Learned estimates of DFT results for possibly hypothetical materials (not first-principles results).

| formula | symmetry | functional | elastic constant C13 [GPa] |
|---|---|---|---|
| Cr2 Ga1 Pt1 Ta2 Te13 | P2/m | ML-r2SCAN+rVV10 | 18 |
| P3 Pb1 S9 Se8 Y18 | C2/m | ML-r2SCAN+rVV10 | 56 |
| PZT 75/25 (Pb4Zr3TiO12) | P1 | ML-r2SCAN meta-GGA | 77 |
| ordered FeAs0.25P0.75 | Pm | ML-r2SCAN meta-GGA | 69 |